Rough figures, taken from calculations and perturbed at random

ordered Hf₀.₅Zr₀.₅O₂ in Pc, #7, complex formed by a substitutional La impurity at the Hf site and a substitutional Sr impurity at the Hf site (LaHf–SrHf), alloy with ordered site occupancy by approximate HSE06 (remark: the host may rearrange around La_Hf–Sr_Hf(+2); the host may rearrange around La_Hf(+2); the host may rearrange around Sr_Hf(+2)) => binding energy (positive if they attract) (Fermi level at the host's own trapped hole's level) 0 eV
aluminium nitride, complex formed by a substitutional C impurity at the N site and a N vacancy (CN–VN) by approximate HSE06 => binding energy (positive if they attract) (C_N(0) + v_N(+2) → C_N–v_N(+2)) 1.09 eV
hafnium(IV) oxide in Pca2₁, #29, complex formed by a substitutional La impurity at the Hf site and a H interstitial defect (La_{Hf}–Hᵢ) by approximate HSE06 => binding energy (positive if they attract) (between neutral defects) 5.02 eV
gallium mononitride, complex formed by a substitutional B impurity at the Ga site and a substitutional F impurity at the N site (BGa–FN) by approximate HSE06 => binding energy (positive if they attract) (B_Ga(0) + F_N(0) → B_Ga–F_N(0)) 0.67 eV
4H-SiC in P63mc, Ga on Si's site next to a vacancy of C by approximate HSE06 => binding energy (positive if they attract) (Ga_Si(-1) + v_C(0) → Ga_Si–v_C(-1)) 0.74 eV
β-trisilicon tetranitride in P6₃/m, #176, complex formed by a substitutional B impurity at the Si site and a substitutional B impurity at the Si site (BSi–BSi) by approximate HSE06 (remark: the host may rearrange around B_Si–B_Si(+1)) => binding energy (positive if they attract) (B_Si(0) + B_Si(0) + h⁺ → B_Si–B_Si(+1)) 1.77 eV
α-aluminum(III) oxide in R3̄c, #167, complex formed by a substitutional C impurity at the O site and a substitutional C impurity at the O site (CO–CO) by approximate HSE06 (remark: C_O–C_O(+4) may not be converged; the host may rearrange around C_O–C_O(+4); a level of C_O–C_O may be missing) => binding energy (positive if they attract) (C_O(+2) + C_O(+2) → C_O–C_O(+4)) 3.31 eV
zinc-blende InP in F-43m, Mg on In's site next to P on In's site by approximate HSE06 => binding energy (positive if they attract) (Mg_In(-1) + P_In(+2) → Mg_In–P_In(+1)) 0.55 eV
β-Ga2O3 in C2/m, Ti on Ga's site next to Zn on Ga's site by approximate HSE06 => binding energy (positive if they attract) (Ti_Ga(+1) + Zn_Ga(+1) → Ti_Ga–Zn_Ga(+2)) -0.11 eV
elemental silicon, complex formed by a Sn substitutional and a H interstitial defect (Sn_{Si}–Hᵢ) by approximate HSE06 => binding energy (positive if they attract) (between neutral defects) 0.39 eV
magnesium monoxide, complex formed by a substitutional N impurity at the O site and a Mg vacancy (NO–VMg) by approximate HSE06 (remark: N_O–v_Mg can rearrange into a lower defect) => binding energy (positive if they attract) (N_O(+1) + v_Mg(0) → N_O–v_Mg(+1)) 3.95 eV
germanium, complex formed by a B substitutional and a P substitutional (BGe–PGe) by approximate HSE06 => binding energy (positive if they attract) (Fermi level at the conduction band's bottom) 0.11 eV
zinc monoxide, complex formed by a substitutional Mg impurity at the Zn site and a substitutional S impurity at the O site (MgZn–SO) by approximate HSE06 (remark: the host may rearrange around S_O(+2)) => binding energy (positive if they attract) (Mg_Zn(0) + S_O(+2) → Mg_Zn–S_O(+2)) -0.45 eV
α-SnO in P4/nmm, Y on Sn's site next to Y on Sn's site by approximate HSE06 => binding energy (positive if they attract) (Y_Sn(+1) + Y_Sn(+1) + 2 e⁻ → Y_Sn–Y_Sn(0)) 0.81 eV
cubic yttrium sesquioxide, complex formed by a substitutional Zr impurity at the Y site and an Y vacancy (ZrY–VY) by approximate HSE06 => binding energy (positive if they attract) (between neutral defects) 3.87 eV
zinc-blende boron nitride, complex formed by a substitutional C impurity at the N site and a substitutional S impurity at the N site (CN–SN) by approximate HSE06 => binding energy (positive if they attract) (between neutral defects) 5.5 eV
hafnium(IV) silicate in I4₁/amd, #141, complex formed by a substitutional F impurity at the O site and a substitutional N impurity at the O site (FO–NO) by approximate HSE06 => binding energy (positive if they attract) (F_O(+1) + N_O(-1) → F_O–N_O(0)) 0.88 eV
anatase (titanium(IV) oxide), complex formed by a Ti vacancy and a H interstitial defect (V_{Ti}–Hᵢ) by approximate HSE06 (remark: the host may rearrange around v_Ti–H_i(+1); the host may rearrange around v_Ti(0)) => binding energy (positive if they attract) (v_Ti(0) + H_i(+1) → v_Ti–H_i(+1)) 1.08 eV
aluminium arsenide, complex formed by a H interstitial defect and a H interstitial defect (Hᵢ–Hᵢ) by approximate HSE06 => binding energy (positive if they attract) (H_i(-1) + H_i(+1) → H_i–H_i(0)) 1.73 eV
α-quartz silicon(IV) oxide in P3₂21, #154, complex formed by a substitutional Sn impurity at the Si site and a Si vacancy (SnSi–VSi) by approximate HSE06 (remark: Sn_Si–v_Si(0) may not be converged; Sn_Si–v_Si can rearrange into a lower defect) => binding energy (positive if they attract) (Sn_Si(0) + v_Si(0) → Sn_Si–v_Si(0)) 1.55 eV
molybdenite (moly disulfide) in P6₃/mmc, #194, complex formed by a substitutional C impurity at the S site and a substitutional P impurity at the S site (CS–PS) by approximate HSE06 (remark: C_S–P_S(-2) has its parts in two layers) => binding energy (positive if they attract) (C_S(-1) + P_S(-1) → C_S–P_S(-2)) -0.19 eV
zinc-blende SiGe in F-43m, As on Si's site next to interstitial H, an ordered alloy by approximate HSE06 (remark: As_Si–H_i(0) can rearrange into a lower defect; As_Si–H_i can rearrange into a lower defect) => binding energy (positive if they attract) (between neutral defects) 1.34 eV
cubic diamond (carbon), complex formed by a Mg substitutional and an O substitutional (MgC–OC) by approximate HSE06 => binding energy (positive if they attract) (Fermi level at the valence band's top) 4.41 eV
Si2N2O in Cmc21, B on Si's site next to P on Si's site by approximate HSE06 (remark: some electrons of B_Si–P_Si(-4) may be the host's own; B_Si–P_Si(-4) may not be converged; the host may rearrange around B_Si–P_Si(-4); some electrons of P_Si(-3) may be the host's own) => binding energy (positive if they attract) (B_Si(-1) + P_Si(-3) → B_Si–P_Si(-4)) -1.52 eV
bixbyite diindium trioxide in Ia3̄, #206, complex formed by a substitutional F impurity at the O site and an O vacancy (FO–VO) by approximate HSE06 => binding energy (positive if they attract) (Fermi level at mid-gap) -0.72 eV
monoclinic zirconium(IV) oxide in P2₁/c, #14, complex formed by a substitutional Ge impurity at the Zr site and a substitutional Sr impurity at the Zr site (GeZr–SrZr) by approximate HSE06 => binding energy (positive if they attract) (Ge_Zr(-2) + Sr_Zr(-2) → Ge_Zr–Sr_Zr(-4)) -0.46 eV
A-type lanthanum sesquioxide, complex formed by a substitutional Al impurity at the La site and an O self-interstitial (Al_{La}–Oᵢ) by approximate HSE06 (remark: the host may rearrange around Al_La–O_i(+2); the host may rearrange around O_i(+2)) => binding energy (positive if they attract) (Fermi level at the host's own trapped hole's level) -0.15 eV